Estimated by a model fitted to DFT

surrogate r2SCAN+rVV10 run on P63/mmc Ho(10-11) on Fm-3m YH2(110) finished: work of separation = 1.97 J/m²
surrogate r2SCAN+rVV10 run on VRh3(111)/SrMg2As2(0001) (remark: this method failed a lab check: work of separation) finished: work of separation = 1.94 J/m²